Calculated results with some random noise added

According to approximate r2SCAN meta-GGA, Br interstitial migration in ordered ferroelectric HfZrO₄ (No. 7) (q = -1) (remark: In r2SCAN a form with the displaced host atom further from the guest, or the host further rearranged, lies up to 0.6 eV below the lowest compact form) has a migration barrier along [1 0 0] of 1.3 eV.